Predictions of a model fitted to DFT for materials that may not exist (not calculations)

Task: estimate the ML-HSE06 + SOC result for the interface of InGaP (In content 31.25%) with In0.4375Al0.5625As0.4375P0.5625, pseudomorphic on AlSb(001) (remark: this method failed a lab check).
Answer: Ec(In0.4375Al0.5625As0.4375P0.5625) - Ec(In0.3125Ga0.6875P) 0.36 eV

Task: estimate the ML-r2SCAN+rVV10 result for the (100) surface of Sr5Sb2S2 in Cmce.
Answer: ionisation energy 3.95 eV

Q: What does ML-r²SCAN give for amorphous 33.1La2O3-28.2Al2O3-38.7SiO2 (mol%) (remark: a learned potential made the glass)?
A: The static relative permittivity is 13.8.

Q: What does ML-r²SCAN give for amorphous Ge20Sb40Se40 (remark: a learned potential made the glass)?
A: The static relative permittivity is 27.9.

Task: estimate the ML-r²SCAN result for amorphous 45.1HfO2-15.6La2O3-30.1ZrO2-9.2TiO2 (mol%) (remark: a learned potential made the glass).
Answer: static relative permittivity 22.4

Q: What does ML-r²SCAN give for tetragonal La2RuAgN in P4/mmm, tetragonal?
A: The shear modulus is 41.9 GPa.

Task: estimate the ML-r2SCAN+rVV10 result for Fe(110) bonded to Bi2O3(−101) (remark: this method failed a lab check).
Answer: reversible work per unit area to separate the interface into two free surfaces 1.54 J/m^2

Q: What does ML-r2SCAN+rVV10 give for Pd2Te3P in C2/m?
A: The plasma frequency is 3.35 eV.

Q: What does ML-r²SCAN give for NiSi3 in Pcca?
A: The bulk elastic modulus is 135 GPa.

Q: What does ML-r2SCAN+rVV10 give for amorphous As14P11Te34Se41 (remark: a learned potential made the glass)?
A: The E_form is 0.05 eV/atom.

Task: estimate the ML-r2SCAN with HSE06's shift result for amorphous 39.9Ta2O5-37.8PbO-22.4TiO2 (mol%) (remark: a learned potential made the glass; this method failed a lab check).
Answer: predicted Tauc gap 4.11 eV

Task: estimate the ML-HSE06 result for K2Mo2O7 in C2/c.
Answer: predicted band gap 5.38 eV